Estimates from a network trained on simulations for real and hypothetical materials (not calculations)

1. scheelite-type PbWO4(001) with an Ir(001) overlayer: ML-r²SCAN+rVV10 with HSE06 band edges electron barrier 2.06 eV
2. Al-terminated γ-LiAlO2-type LiAlO2(101) with a Pt(001) overlayer: ML-r²SCAN+rVV10 with HSE06 band edges electron barrier 3.82 eV
3. SiO2(0001) (quartz type) with a Ti(0001) overlayer: ML-r²SCAN+rVV10 with HSE06 band edges electron barrier 2.12 eV
4. Sb(0001) on SrMoO4(112) (scheelite structure): ML-r²SCAN+rVV10 with HSE06 band edges electron barrier 1.27 eV
5. BaO-terminated cubic perovskite-type BaTiO3(001) with a CuPd(110) overlayer: ML-r²SCAN+rVV10 with HSE06 band edges electron barrier 1.97 eV
6. Sb(0001) on ZrO2(001) (baddeleyite structure): ML-r²SCAN+rVV10 with HSE06 band edges electron barrier 1.53 eV
7. Al2O3(100) (β-gallia type) with an In(101) overlayer: ML-r²SCAN+rVV10 with HSE06 band edges electron barrier 2.43 eV
8. fluorite-type CdF2(111) with a Mg(0001) overlayer: ML-r²SCAN+rVV10 with HSE06 band edges electron barrier -0.09 eV